Surrogate-model predictions

P63/mmc Mg(10-10) on C2/m Nb6C5(11-1) by ML-r2SCAN+rVV10 => work of separation (WoS) 2.99 J/m^2
MnPt(101) on top of hexagonal Co(0001) by ML-r2SCAN+rVV10 => work of separation (WoS) 4.01 J/m^2
hexagonal Co(0001) on top of WSi2(001) by ML-r2SCAN+rVV10 => work of separation (WoS) 4 J/m^2
Pm-3m VIr3(100) on Pnma CoB(110) by ML-r2SCAN+rVV10 => work of separation (WoS) 5.96 J/m^2
V3Si(110) on top of LaH2(110) by ML-r2SCAN+rVV10 => work of separation (WoS) 2.22 J/m^2
Sb2O3(100)/Pb(111) interface by ML-r2SCAN+rVV10 (remark: this method failed a lab check: a work of adhesion's change between two substrates) => interfacial cleavage energy 0.21 J/m^2
Y2Si2O7(010) on top of Ca3SnO(110) by ML-r2SCAN+rVV10 => work of separation (WoS) 1.88 J/m^2
BeO(11-20) on top of cubic GeTe(110) by ML-r2SCAN+rVV10 => work of separation (WoS) 0.28 J/m^2
Na2O(110) on top of GaP(110) by ML-r2SCAN+rVV10 => work of separation (WoS) 1.57 J/m^2
Co2MnSi(211) on top of Ir(111) by ML-r2SCAN+rVV10 => work of separation (WoS) 4.83 J/m^2
Pd2Ge(10-10) on top of TiRu(100) by ML-r2SCAN+rVV10 => work of separation (WoS) 4.24 J/m^2
Fm-3m ScB12(100) on I-42m NiSi3P4(100) by ML-r2SCAN+rVV10 (remark: this method failed a lab check: work of separation) => work of separation (WoS) 2.35 J/m^2
TiAl-terminated Ti3AlN(111)/Ce(111) interface by ML-r2SCAN+rVV10 (remark: this method has passed no lab check, and failed one on pairs that react) => interfacial cleavage energy 2.85 J/m^2
PbS(100) on top of K2PtS2(011) by ML-r2SCAN+rVV10 => work of separation (WoS) 0.4 J/m^2
Ce(001) on TiSi(210) (FeB structure) by ML-r2SCAN+rVV10 (remark: this method has passed no lab check, and failed one on pairs that react) => interfacial cleavage energy 2.37 J/m^2
Pnma Nb2C(011) on Fm-3m NiSi2(110) by ML-r2SCAN+rVV10 => work of separation (WoS) 2.59 J/m^2